Estimates for ideal, clean interfaces

| crystal | functional | remark | work of separation [J/m²] |
|---|---|---|---|
| Pnnm Pd2B(110) on Pm-3m SrTiO3(110) | ML-r2SCAN+rVV10 | this method failed a lab check: work of separation | 1 |
| ScPd3(111) [Pm-3m]/SrCN2(01-12) [R-3m] junction | ML-r2SCAN+rVV10 | this method failed a lab check: work of separation | 1 |